A (001) slab of Cs2ThTe3 [Pnma, orthorhombic] was studied in ML-r2SCAN+rVV10, where its ionization potential (IP) equals 3.96 eV.
Within ML-r²SCAN, a (001) slab of SiBAs [Imm2, orthorhombic] is found to have an ionization potential (IP) of 5.04 eV.
Within ML-r2SCAN+U, a (100) slab of C4H8CrO5 [C2/c, monoclinic] is found to have an ionization potential (IP) of 3.84 eV.
Within ML-r²SCAN, the (001) surface of LiCu3Ga4S8 [P-4] is found to have an ionization potential (IP) of 5.07 eV.
Within ML-r²SCAN, a (001) slab of Li4SnSe4 [Pnma, orthorhombic] is found to have an ionization potential (IP) of 5.55 eV.
A (100) slab of CaUO4 [Fd-3m, cubic] was studied in ML-r²SCAN, where its ionization potential (IP) equals 6.05 eV.
A (101) slab of SbSF [Pnma, orthorhombic] was studied in ML-r2SCAN+rVV10, where its ionization potential (IP) equals 5.89 eV.
Within ML-r2SCAN+rVV10, the (101) surface of Mn21O40 [P1] is found to have an ionization potential (IP) of 6.30 eV.
Within ML-r2SCAN+rVV10, a (100) slab of NaLiS [Pnma, orthorhombic] is found to have an ionization potential (IP) of 3.57 eV.
A (010) slab of Cs3GaSb2 [Ibam, orthorhombic] was studied in ML-r2SCAN+rVV10, where its ionization potential (IP) equals 2.01 eV.
A (110) slab of ScVO4 [Pnma, orthorhombic] was studied in ML-r2SCAN+rVV10, where its ionization potential (IP) equals 8.01 eV.
Within ML-r²SCAN, a (100) slab of K2Zn6Se7 [P42/mnm, tetragonal] is found to have an ionization potential (IP) of 5.22 eV.
A (102) slab of SrSO4 [P42/mcm, tetragonal] was studied in ML-r²SCAN, where its ionization potential (IP) equals 7.04 eV.
A (010) slab of Ni2P2O7 [Cc, monoclinic] was studied in ML-r2SCAN+U+rVV10, where its ionization potential (IP) equals 7.51 eV.
Within ML-r²SCAN, a (102) slab of Hf5Al6Si4O27 [P42/nmc, tetragonal] is found to have an ionization potential (IP) of 6.76 eV.
The (114) surface of Ca3MnS4 [P-4m2] was studied in ML-r²SCAN, where its ionization potential (IP) equals 4.74 eV.
A (001) slab of AgZnAlTe3 [I-42d, tetragonal] was studied in ML-r2SCAN+rVV10, where its ionization potential (IP) equals 5.38 eV.
Within ML-r2SCAN+rVV10, a (010) slab of Na7Co2O6 [Cc, monoclinic] is found to have an ionization potential (IP) of 2.82 eV.
A (10-10) slab of InGa2P3 [P3m1, trigonal] was studied in ML-r2SCAN+rVV10, where its ionization potential (IP) equals 5.44 eV.
The (100) surface of Ba3SrBe2Al2N6 [I4/mcm] was studied in ML-r²SCAN, where its ionization potential (IP) equals 2.02 eV.
Within ML-r²SCAN, a (11-2) slab of Li4Sr3Ge2N6 [C2/m, monoclinic] is found to have an ionization potential (IP) of 3.07 eV.
Within ML-r2SCAN+rVV10, a (001) slab of K2UO4 [I4/mmm, tetragonal] is found to have an ionization potential (IP) of 4.15 eV.
Within ML-r²SCAN, a (21-34) slab of Sc7YO12 [R-3, rhombohedral] is found to have an ionization potential (IP) of 5.32 eV.
A (-111) slab of K4GeO4 [P-1, triclinic] was studied in ML-r²SCAN, where its ionization potential (IP) equals 3.35 eV.
A (010) slab of Be2ScGaO5 [Ima2, orthorhombic] was studied in ML-r²SCAN, where its ionization potential (IP) equals 6.95 eV.
Within ML-r²SCAN, a (210) slab of SrTiH5 [Pnma, orthorhombic] is found to have an ionization potential (IP) of 3.35 eV.
A (110) slab of ordered Ba0.25Ca0.75TiO3 [I4mm, tetragonal] was studied in ML-r²SCAN, where its ionization potential (IP) equals 5.97 eV.
Within ML-r²SCAN, the (210) surface of Nb2O5 [Fm-3m] is found to have an ionization potential (IP) of 7.20 eV.
Within ML-r²SCAN, a (001) slab of C16H12K2O6 [P21/c, monoclinic] is found to have an ionization potential (IP) of 5.21 eV.
Within ML-r2SCAN+rVV10, a (110) slab of Al2SnS [I-42d, tetragonal] is found to have an ionization potential (IP) of 4.97 eV.
A (011) slab of CsTeO2F3 [Imma, orthorhombic] was studied in ML-r²SCAN, where its ionization potential (IP) equals 6.93 eV.
The (01-12) surface of TbAgO2 [R-3m] was studied in ML-r²SCAN (remark: 4f levels left out), where its ionization potential (IP) equals 5.23 eV.